| compound | symmetry | method | enthalpy of formation [eV per atom] |
|---|---|---|---|
| KInRhMo2O3(PO4)3 | P21/m | ML-r²SCAN+U | -2.17 |
| GaThN | Cmcm | ML-r²SCAN+rVV10 | -1.30 |
| CoTa3 | I4/mmm | ML-r²SCAN+rVV10 | -0.03 |
| Ga3V4Ba3 | #65 | ML-DFT-r2SCAN | -0.12 |
| C5H3ClCuN2O2 | #57 | ML-r²SCAN+rVV10 | -0.30 |
| Ge7MoSe16 | #187 | ML-r²SCAN+D4 | -0.26 |
| NbTa2Ac6Li3O18 | #33 | ML-r²SCAN+U | -3.41 |
| V4Sc2Ge3C3 | #15 | ML-DFT-r2SCAN | -0.67 |
| C10H12N2O | #2 | ML-r²SCAN+rVV10 | -0.12 |
| Cr2HfAs3 | #194 | ML-DFT-r2SCAN | -0.59 |
| ReBa3N4H | #140 | ML-DFT-r2SCAN | -0.94 |
| Cr3AlZn2Se8 | #166 | ML-r²SCANh | -0.96 |